These calculated values have been blurred a little, so none is exact

When interstitial H ($\mathrm{H_{i}}$) diffusion in gallium antimonide (GaSb) (singly negative) is calculated with approximate DFT-HSE06, the E$_{mig}$ for 3D diffusion is 1.02 eV.